YAgTeS (R-3m) by ML-r2SCAN shifted to the HSE06 gap -> refractive index for 589 nm light polarised normal to the c axis 3.1
Sr2Ag4PtSi3 (P-4m2) by ML-DFT (r2SCAN) -> C33 113 GPa
Ge10H12CdO8 (Pmna) by ML-r2SCAN+rVV10 -> Poisson's ratio 0.28
La<sub>5</sub>Au<sub>2</sub> (Ibam) by ML-DFT (r2SCAN) -> C12 32 GPa